Rough figures, taken from calculations and perturbed at random.

For a system consisting of lithium substituting for aluminum adjacent to hafnium substituting for aluminum in wurtzite AlN, the approximate HSE06 binding energy for Fermi energy at the valence band edge (energy cost of separating the pair) is 0.26 eV.
Evaluating the binding energy for B_Al• + Mg_Al× ⇌ (B_Al-Mg_Al)• (energy cost of separating the pair) for magnesium substituting for aluminum adjacent to boron substituting for aluminum in wurtzite AlN with approximate r2SCAN gives about 0.5 eV.
Evaluating the binding energy for F_O• + v_O′ ⇌ (F_O-v_O)× (energy cost of separating the pair) for a missing oxygen atom adjacent to fluorine substituting for oxygen in monoclinic HfO2 (P21/c) with approximate r2SCAN gives 0.6 eV.
For titanium substituting for silicon adjacent to beryllium substituting for silicon in 4H-SiC, the binding energy for Be_Si′ + Ti_Si× ⇌ (Be_Si-Ti_Si)′ (energy cost of separating the pair) at the approximate HSE06 level of theory is 0.2 eV.
In the approximate PBE0 description of nitrogen substituting for oxygen adjacent to aluminum substituting for hafnium in hafnium oxide (HfO2) (Pca21), the binding energy for Al_Hf′ + N_O•• ⇌ (Al_Hf-N_O)• (energy cost of separating the pair) is about 1.2 eV.
In the approximate r2SCAN description of carbon substituting for arsenic adjacent to carbon substituting for arsenic in CuAu-I ordered In0.5Ga0.5As (P-4m2, long-range-ordered alloy), the binding energy for C_As′ + C_As′ ⇌ (C_As-C_As)′′ (energy cost of separating the pair) is -0.7 eV.
[approximate HSE06] The binding energy for Si_As′ + v_As• ⇌ (Si_As-v_As)× (energy cost of separating the pair) for Si on As's site next to a vacancy of As in zinc-blende GaAs (F-43m) (remark: v_As can rearrange into a lower defect) is 0.39 eV.
Turning to a missing oxygen atom adjacent to silicon substituting for gallium in indium gallium zinc oxide (InGaZnO4) (P2/m, long-range-ordered alloy), the approximate r2SCAN binding energy for Si_Ga• + v_O× ⇌ (Si_Ga-v_O)• (energy cost of separating the pair) amounts to 0.5 eV.
In the case of C on N's site next to interstitial H in wurtzite AlN (P63mc), the binding energy for C_N′ + H_i• ⇌ (C_N-H_i)× (energy cost of separating the pair) from approximate HSE06 is about 1.82 eV.
